Machine-learning estimates, not calculations

Pnma NiGe(001) on P4/mmm CuAu(110) was studied in ML-estimated r2SCAN+rVV10, where its ideal work of separation equals 2.4 J/m².

an AgMg(110)/corundum-type In₂O₃(11−20) stack was studied in ML-estimated r2SCAN+rVV10 (remark: this method failed a lab check: a work of adhesion's change between two substrates), where its ideal work of separation equals 1.7 J/m².

Within ML-estimated r2SCAN+rVV10, NbAu₂(10-11) grown on SrF₂(111) (remark: this method failed a lab check: work of separation) is found to have an ideal work of separation of 0.7 J/m².

PtTe(0001) grown on CuInSe₂(101) was studied in ML-estimated r2SCAN+rVV10 (remark: this method failed a lab check: work of separation), where its ideal work of separation equals 0.4 J/m².

LaMg₃(111) grown on MnIr(101) was studied in ML-estimated r2SCAN+rVV10, where its ideal work of separation equals 2.9 J/m².

Within ML-estimated r2SCAN+rVV10, YGa₂(10-11) grown on LuS(100) is found to have an ideal work of separation of 1.3 J/m².

MoB₂(10-11) grown on SrGa₄O₇(001) was studied in ML-estimated r2SCAN+rVV10 (remark: this method failed a lab check: work of separation), where its ideal work of separation equals 2.4 J/m².

Ni₂Ge(100) grown on NaRhO₂(0001) was studied in ML-estimated r2SCAN+rVV10 (remark: this method failed a lab check: work of separation), where its ideal work of separation equals 1 J/m².

an Ag(111)/Nb₂C(01−11) stack was studied in ML-estimated r2SCAN+rVV10 (remark: this method has passed no lab check, and failed one on pairs that react), where its ideal work of separation equals 2.4 J/m².

Within ML-estimated r2SCAN+rVV10, RbHoO₂(0001) grown on PbZrO₃(011) is found to have an ideal work of separation of 0.6 J/m².

Cu₂HgSiTe₄(110) grown on LiAlSi(110) was studied in ML-estimated r2SCAN+rVV10, where its ideal work of separation equals 0.9 J/m².

Li(111) grown on TiAl₃(101) was studied in ML-estimated r2SCAN+rVV10, where its ideal work of separation equals 2.1 J/m².

Cmcm ZrGe2(001) on C2/m TaSb2(20-1) was studied in ML-estimated r2SCAN+rVV10, where its ideal work of separation equals 1.7 J/m².

AuZn(100) grown on MgAu(111) was studied in ML-estimated r2SCAN+rVV10, where its ideal work of separation equals 2.3 J/m².

Within ML-estimated r2SCAN+rVV10, HfSe₂(0001) grown on YCuS₂(100) is found to have an ideal work of separation of 0.3 J/m².

Zr₅Te₄(110) grown on Bi₂OS₂(001) was studied in ML-estimated r2SCAN+rVV10 (remark: this method failed a lab check: work of separation), where its ideal work of separation equals 0.7 J/m².

Within ML-estimated r2SCAN+rVV10, Pnma IrSi(011) on Pm-3m YbIn(100) is found to have an ideal work of separation of 2.6 J/m².

Sr₂NI(0001) grown on Y₂Si₂O₇(110) was studied in ML-estimated r2SCAN+rVV10, where its ideal work of separation equals 0.3 J/m².

HfC(100) grown on LaSn₃(110) was studied in ML-estimated r2SCAN+rVV10, where its ideal work of separation equals 1.6 J/m².

Ta₂B(211) grown on SnS₂(0001) was studied in ML-estimated r2SCAN+rVV10 (remark: this method failed a lab check: work of separation), where its ideal work of separation equals 3.2 J/m².

Fm-3m Co2MnSi(111) on Fd-3m C(111) was studied in ML-estimated r2SCAN+rVV10 (remark: this method failed a lab check: work of separation), where its ideal work of separation equals 4.9 J/m².

hexagonal La(0001) grown on cubic ZrO₂(111) was studied in ML-estimated r2SCAN+rVV10 (remark: this method failed a lab check: work of separation), where its ideal work of separation equals 1.6 J/m².

Mo(110) grown on TaN(10-11) (P-62m) was studied in ML-estimated r2SCAN+rVV10, where its ideal work of separation equals 4.1 J/m².

Within ML-estimated r2SCAN+rVV10, IrGe(001) grown on CuAu(101) is found to have an ideal work of separation of 2.4 J/m².

a Li(110)/YVO₄(110) stack was studied in ML-estimated r2SCAN+rVV10 (remark: this method failed a lab check: a work of adhesion's change between two substrates), where its ideal work of separation equals 1.3 J/m².

Within ML-estimated r2SCAN+rVV10, HfB₂(10-11) grown on AgScO₂(01-12) (remark: this method failed a lab check: work of separation) is found to have an ideal work of separation of 2.1 J/m².

Gd₂BiO₂(101) grown on Ti(10-10) was studied in ML-estimated r2SCAN+rVV10, where its ideal work of separation equals 2.8 J/m².

Within ML-estimated r2SCAN+rVV10, cubic CdSe(110) grown on Li₂Se(110) is found to have an ideal work of separation of 1 J/m².

Within ML-estimated r2SCAN+rVV10, cubic CsPbBr₃(100) grown on GaSb(100) is found to have an ideal work of separation of 0.6 J/m².

YAg(110) grown on Ni₃Ge(100) was studied in ML-estimated r2SCAN+rVV10, where its ideal work of separation equals 3.9 J/m².

Within ML-estimated r2SCAN+rVV10, ZrRu(100) grown on NbSe₂(0001) is found to have an ideal work of separation of 3.1 J/m².

Within ML-estimated r2SCAN+rVV10, Co₂MnGa(100) grown on CoB(210) is found to have an ideal work of separation of 4.9 J/m².